These calculated values have been blurred a little, so none is exact

approximate HSE06 predicts that the Ba_Hf-W_Hf pair in monoclinic HfO2 has a complex binding energy for total charge 0 of 1.29 eV.

approximate HSE06 predicts that La on Al's site next to a vacancy of Al in α-Al2O3 [R-3c] (remark: La_Al–v_Al(+2) can rearrange into a lower defect; the host may rearrange around La_Al–v_Al(+2); La_Al–v_Al can rearrange into a lower defect; the host may rearrange around v_Al(+1); v_Al can rearrange into a lower defect) has a fixed-charge binding energy for La_Al(+1) + v_Al(+1) → La_Al–v_Al(+2) of 1.63 eV.

approximate HSE06 gives the Al_Si-N_Si pair in silicon a ε(0/-1) − E_V of 0.37 eV.

approximate HSE06 gives Al on the Si sublattice as a nearest neighbour of the Al-on-Si substitution in 3C-SiC [F-43m] (remark: Al_Si(0) may not be converged) an association energy for Al_Si(0) + Al_Si(0) → Al_Si–Al_Si(0) of 0.1 eV.

approximate HSE06 gives N on the B site in h-BN [P63/mmc] a +1/0 level relative to the VBM of 1.8 eV.

approximate HSE06 predicts that a nearest-neighbor pair of S in place of one O atom and a Cl_O substitution in beta-Ga2O3 [C2/m] has a binding energy of the pair in charge state +1 of -0.28 eV.

approximate HSE06 predicts that the nearest-neighbour configuration of F at a site normally held by O and La occupying one Zr site in monoclinic ZrO2 [P21/c] has a neutral binding energy of 4.67 eV.